Approximate values from a learned model for known or invented materials.

ML-r2SCAN run on WSc2N4 in P2/c, W/Sc site exchange, charge: 0 finished: formation energy of a pair of neighbouring anti-site defects = 1.70 eV